Neural-network predictions for possibly hypothetical materials (not calculations):

Calculations on the (100) surface of LaSb (Fm-3m) with ML-r2SCAN meta-GGA yield an adsorption energy of F by r2SCAN of -1.16 eV.

With an ML model of the study of adsorption in HSE06 (starting from r2SCAN+rVV10's structures), we obtain for the (10-10) surface of SmIrGe (P-62m) an adsorption energy of NH3 by HSE06 of -0.96 eV.

Calculations on the (001) surface of AuHf2 (I4/mmm) with an ML model of the study of adsorption in HSE06 (starting from r2SCAN's structures) yield an adsorption energy of N by HSE06 of -2.77 eV.

With an ML model of the study of adsorption in HSE06+D4 (starting from r2SCAN+rVV10's structures), we obtain for the (111) surface of Rh21Ge2B6 (Fm-3m) an adsorption energy of H by HSE06+D4 of -0.80 eV.